Machine-learning estimates, not calculations

At the ML-predicted r2SCAN+rVV10 level, CrN(100)/BaCu2O2(001) shows a work of separation of 1.37 J/m².
According to ML-predicted r2SCAN+rVV10, TaN(10-10) [P-6m2]/hexagonal ZnS(10-10) (remark: this method failed a lab check: work of separation) has a work of separation of 0.44 J/m².
According to ML-predicted r2SCAN+rVV10, Pd(001)/zabuyelite-type Li2CO3(001) (remark: this method failed a lab check: a work of adhesion's change between two substrates) has a work of separation of 0.55 J/m².
According to ML-predicted r2SCAN+rVV10, Pd7Se2(001)/ZnSnP2(100) (remark: this method failed a lab check: work of separation) has a work of separation of 2.29 J/m².
At the ML-predicted r2SCAN+rVV10 level, Mg(0001) on Ti2N(101) (anti-rutile structure) (remark: this method has passed no lab check, and failed one on pairs that react) shows a work of separation of 2.07 J/m².
At the ML-predicted r2SCAN+rVV10 level, Pn-3m Cu2O(110) on Cmc21 BaMgF4(010) shows a work of separation of 0.83 J/m².
At the ML-predicted r2SCAN+rVV10 level, P63/mmc Lu(10-10) on P-3m1 PtTe2(0001) shows a work of separation of 2.2 J/m².
According to ML-predicted r2SCAN+rVV10, Fddd RuAl2(111) on P-3m1 BaMg2Sb2(10-11) has a work of separation of 1.44 J/m².
According to ML-predicted r2SCAN+rVV10, P63/mmc Be(10-10) on P6/mmm YB2(11-20) has a work of separation of 2.73 J/m².
According to ML-predicted r2SCAN+rVV10, I-42d ZnGeP2(100) on P21/m HfSe3(001) has a work of separation of 0.2 J/m².
At the ML-predicted r2SCAN+rVV10 level, Ag3PS4(010)/CaMg2As2(0001) shows a work of separation of 0.71 J/m².
At the ML-predicted r2SCAN+rVV10 level, Ba3SnO(110)/ZrPtGe(100) shows a work of separation of 1.96 J/m².
At the ML-predicted r2SCAN+rVV10 level, Zr(0001)/ScGe(001) shows a work of separation of 2.73 J/m².
According to ML-predicted r2SCAN+rVV10, PdHg(110)/TiO(001) has a work of separation of 1.93 J/m².
At the ML-predicted r2SCAN+rVV10 level, RbLuS2(0001)/CaGeN2(110) shows a work of separation of 0.23 J/m².
At the ML-predicted r2SCAN+rVV10 level, NiAs(10-10)/K3As(0001) (remark: this method failed a lab check: work of separation) shows a work of separation of 0.84 J/m².
At the ML-predicted r2SCAN+rVV10 level, fcc Co(100)/RbLuSe2(10-14) (remark: this method failed a lab check: work of separation) shows a work of separation of 1.02 J/m².
At the ML-predicted r2SCAN+rVV10 level, ScSb(100)/CuAl(001) shows a work of separation of 2.08 J/m².
According to ML-predicted r2SCAN+rVV10, In(001)/Ir3Ge7(110) has a work of separation of 1.78 J/m².
According to ML-predicted r2SCAN+rVV10, P2/c MgWO4(110) on Cmce Bi2TeO6(010) has a work of separation of 1.22 J/m².
At the ML-predicted r2SCAN+rVV10 level, P41212 TeO2(100) on Pnnm FeSe2(001) shows a work of separation of 0.55 J/m².
According to ML-predicted r2SCAN+rVV10, K2SiF6(111)/MgO2H2(0001) has a work of separation of 0.41 J/m².
At the ML-predicted r2SCAN+rVV10 level, LiI(111)/BaTiF6(11-20) shows a work of separation of 0.39 J/m².
At the ML-predicted r2SCAN+rVV10 level, V2GaC(0001)/LaRu2(111) shows a work of separation of 3.05 J/m².
At the ML-predicted r2SCAN+rVV10 level, VFeSb(110)/CuGaO2(01-12) shows a work of separation of 1.29 J/m².
According to ML-predicted r2SCAN+rVV10, Fe(100)/Be(0001) has a work of separation of 4.17 J/m².
According to ML-predicted r2SCAN+rVV10, Pt3Sn(111)/Si-terminated 312 MAX-type Ti3SiC2(0001) (remark: this method has passed no lab check, and failed one on pairs that react) has a work of separation of 3.66 J/m².
According to ML-predicted r2SCAN+rVV10, MgPSe3(0001)/SnSe2(0001) has a work of separation of 0.24 J/m².
At the ML-predicted r2SCAN+rVV10 level, TiTe2(0001)/Ca3Ti2O7(110) (remark: this method failed a lab check: work of separation) shows a work of separation of 0.31 J/m².
According to ML-predicted r2SCAN+rVV10, PdGe(111)/SmRh(110) has a work of separation of 2.64 J/m².
According to ML-predicted r2SCAN+rVV10, SrTiO3(100)/CaZrO3(100) has a work of separation of 1.53 J/m².
At the ML-predicted r2SCAN+rVV10 level, LaMg(110)/ZrRu(100) shows a work of separation of 3.99 J/m².